# A fitted model's guesses for materials that may not exist (not simulated directly)

1. PtGe2 on top of SiGe(001): ML-r²SCAN interfacial energy 0.70 J/m2
2. RuZn3 on top of Cd2SeTe(110): ML-r²SCAN interfacial energy 0.82 J/m2
3. Er2Pt on top of GaAs(001): ML-r²SCAN interfacial energy -1.03 J/m2
4. Ni3B on top of CdSe(000-1): ML-r²SCAN interfacial energy 1.33 J/m2
5. TaIr3 on AlP(110): ML-r²SCAN interfacial energy 1.17 J/m2
6. NiSi2 on O-terminated diamond(001): ML-r²SCAN interfacial energy -2.25 J/m2
7. YRh2 on top of Ga2AsSb(110): ML-r²SCAN interfacial energy 0.10 J/m2
8. RuB2 on top of GaSb(001): ML-r²SCAN interfacial energy 1.30 J/m2
9. Nb4N5 on top of GaP(110): ML-r²SCAN interfacial energy 1.71 J/m2
10. YTe on GaP(001): ML-r²SCAN interfacial energy -0.03 J/m2
11. YS on top of AlP(001): ML-r²SCAN interfacial energy 0.42 J/m2
12. ZrVSi on top of AlSb(001): ML-r²SCAN interfacial energy 0.60 J/m2